# Machine-learning estimates for real and hypothetical materials (not calculations)

[ML-r²SCAN+rVV10] lithium gallium carbide (Li19Ga8C48) (P-3m1, #164): bulk modulus K = 116 GPa
[an ML model of a learned potential] amorphous Si69Ta31 oxynitride with 24% N: ρ = 4.10 g/cm3
[ML-r²SCAN+rVV10] La3VO7 (P2/c): shear modulus μ = 43.7 GPa
[ML-r²SCAN with HSE06 band edges] lutetium tungsten oxide (Lu2WO6) (P2_12_12_1, #19), C_O center, at the chemical potential limit most favorable to the defect (remark: further charges may be stable): defect formation energy at mid-gap = 3.05 eV
[ML-r²SCAN+rVV10 with HSE06 band edges] Pd3B(010)/MgPSe3(0001) stack (remark: this method failed a lab check): n-type Schottky barrier height = 1.06 eV
[ML-r²SCAN+rVV10] ZrSc2Nb2Ga2F20 (P-6, #174): predicted electronic band gap = 1.72 eV
[ML-r²SCAN+rVV10 with HSE06 band edges] Cmcm Pd3S(001) on Cmcm Ca3VN3(010) (remark: this method failed a lab check): n-type Schottky barrier height = 1.29 eV
[ML-r²SCAN] yttrium germanide (YGe2) (Cmcm, #63), neutral V_Y center, in the yttrium-rich limit: defect formation energy = 4.36 eV
[ML-r²SCAN with HSE06 band edges] ScPd3 on InAlAs2(110) (remark: this method failed a lab check): n-type Schottky barrier height = 0.50 eV
[ML-r²SCAN+rVV10] monolayer WSi2N4 on Ru(10-11): ideal work of separation (unrelaxed) = 0.61 J/m2
[ML-r²SCAN+rVV10] amorphous Ge50As29Te21 (remark: a learned potential made the glass): modulus of elasticity = 42.5 GPa
[ML-r²SCAN+rVV10] barium oxide (Ba3O2) (I4_1md, #109): enthalpy of formation = -2.21 eV/atom